| Formula | Symmetry | Case | Method | Energy to exchange two nearby atoms [eV] |
|---|---|---|---|---|
| Lu₂ZnSe₄ | Pnma | Zn–Lu exchange defect, charge: 0 | ML-r2SCAN | 1.8 |
| Rb₂Rh₂USe₆ | C2/m | U–Rb exchange defect, charge: 0 | ML-r2SCAN+rVV10 | 2.7 |